These calculated values have been blurred a little, so none is exact.

This section concerns a Σ3(111) CSL boundary in Ir hosting oxygen in interstitial void no. 2, whose GB segregation energy E_seg per defect in approximate LDA (VASP, on a learned potential's structure, mesh ang: 32) is about -1.86 eV.
For a system consisting of a Σ27(115) grain boundary in Rh with B in hole 1, the approximate DFT (r2SCAN) GB segregation energy E_seg per defect is about -1.07 eV.
Based on approximate LDA (Quantum ESPRESSO, on a learned potential's structure), the GB segregation energy E_seg per defect for a (10-14) grain boundary in Ru with S in hole 1 is estimated at about -2.70 eV.
Property: GB segregation energy E_seg per defect; system: the (0001) twist boundary (Σ7 CSL) of Ru decorated with O in interstitial position 1 and S on the large-volume host site; approximate r2SCAN (VASP, on a learned potential's structure, cutoff ev: 450, mesh ang: 32, semicore: True) value: about -1.5 eV.
Next is the C-segregated Σ3(112) W GB (2-fold cell, interstitial site 1), where approximate HSE06 (Ansatz, on a learned potential's structure, coarse mesh) puts the GB segregation energy E_seg per defect at about -1.93 eV.
The approximate r2SCAN (VASP, on a learned potential's structure, coarse mesh) result for the GB segregation energy E_seg per defect of a Σ3(111) CSL boundary in W hosting fluorine in interstitial void no. 1 is about -2.43 eV.
Method: approximate r2SCAN+rVV10 (VASP, on a learned potential's structure, coarse mesh); property: GB segregation energy E_seg per defect; structure: a (11-24) grain boundary in Ru with S in hole 2; value: -2.08 eV.
The GB segregation energy E_seg per defect for a (21-30) grain boundary in ruthenium with interstitial oxygen at both site 1 and site 2, according to approximate r2SCAN (Ansatz, on a learned potential's structure, coarse mesh), is -2.06 eV.
For the Ru (10-12) grain boundary with substitutional S at the tight site, the GB segregation energy E_seg per defect expected from approximate r2SCAN (Ansatz, on a learned potential's structure, mesh ang: 32) is about -1.74 eV.
The approximate LDA (Quantum ESPRESSO, on a learned potential's structure, mesh ang: 32) value of the GB segregation energy E_seg per defect for a Σ7(123) grain boundary in Mo with substitutional S at the tight site in a 2-fold supercell is -1.9 eV.
We consider the Co Σ19(331) GB with F substituting for Co at the open site, for which the approximate DFT (r2SCAN) GB segregation energy E_seg per defect is -2.31 eV.
Density functional theory with approximate DFT (r2SCAN) puts the GB segregation energy E_seg per defect for a (10-14) GB in Ru with C occupying interstitial sites 1 and 2 and S substituting for Ru at the compressed site at about -1.27 eV.
Applied to the Ru (10-15) grain boundary with substitutional S at the loose site, approximate LDA (VASP, on a learned potential's structure, mesh ang: 32) gives the GB segregation energy E_seg per defect as -1.2 eV.
With exchange and correlation described by approximate r2SCAN (Ansatz, relaxing), the GB segregation energy E_seg per defect for the Cu Σ9(114) GB with interstitial C at site 1 is about -0.32 eV.
